These calculated values have been blurred a little, so none is exact

S1 Zn1 (space group F-43m, no. 216), Co diffusing interstitially, zinc-blende, doubly positive, unpaired electrons: 3 | approximate DFT (r2SCAN) | migration barrier in all three dimensions: 1.15 eV
Hf1 O2 (space group P21/c, no. 14), Al diffusing interstitially, monoclinic, triply positive | approximate hybrid DFT (HSE06) | migration barrier in the (1 0 0) plane: 2.5 eV
MgO (space group Fm-3m), P migration by the interstitial mechanism, rock-salt, charge +3 | approximate DFT (r2SCAN) | migration barrier in all three dimensions: 1.53 eV
Se1 Zn1 (space group F-43m, no. 216), Au diffusing interstitially, zinc-blende, singly positive | approximate hybrid DFT (HSE06) | migration barrier in all three dimensions: 0.21 eV
Al5 O12 Y3 (space group Ia-3d, no. 230), Hf diffusing interstitially, garnet, net charge +4 | approximate DFT (r2SCAN) (remark: r2SCAN's barrier changed by -0.31 eV from the smaller supercell to the larger, so it may not be converged in the cell's size; In r2SCAN a form with the displaced host atom further from the guest, or the host further rearranged, lies up to 0.2 eV below the lowest compact form) | migration barrier in all three dimensions: 1.52 eV
ZnTe (space group F-43m), Ar migration by the interstitial mechanism, zinc-blende, charge 0 | approximate DFT (r2SCAN) | migration barrier in all three dimensions: 0.74 eV
Al2 O3 (space group R-3c, no. 167), Au diffusing interstitially, corundum, singly negative | approximate DFT (r2SCAN) (remark: In r2SCAN a form with the displaced host atom further from the guest, or the host further rearranged, lies up to 0.1 eV below the lowest compact form) | migration barrier in all three dimensions: 0.93 eV
Al1 N1 (space group P63mc, no. 186), Ta diffusing interstitially, wurtzite, doubly positive, unpaired electrons: 1 | approximate DFT (r2SCAN) | migration barrier in the (0 0 1) plane: 1.33 eV
InP (space group F-43m), B migration by the vacancy mechanism, zinc-blende, on In's site, paired with a vacancy of In, charge -3 | approximate DFT (r2SCAN) | migration barrier in all three dimensions: 2.19 eV
C1 Si1 (space group P63mc, no. 186), Pt diffusing interstitially, 4H, net charge 0 | approximate DFT (r2SCAN) | migration barrier in the (0 0 1) plane: 0.64 eV
AlAs (space group F-43m), Te migration by the vacancy mechanism, zinc-blende, on As's site, paired with a vacancy of As, charge +2 | approximate hybrid DFT (HSE06) (remark: The guest and the vacancy have formal charges of one sign, so they may repel, and be kept together only by the definition) | migration barrier in all three dimensions: 2.54 eV
Ge1 O2 (space group P3121, no. 152), Ru diffusing interstitially, α-quartz, doubly positive, unpaired electrons: 2 | approximate DFT (r2SCAN) (remark: If the spin changes on the way, to 4 unpaired electrons, the barrier in r2SCAN could be as low as 0.44 eV; If the spin changes on the way, to 4 unpaired electrons, the barrier in HSE06 could be as low as 0.42 eV) | migration energy along [0 0 1]: 0.65 eV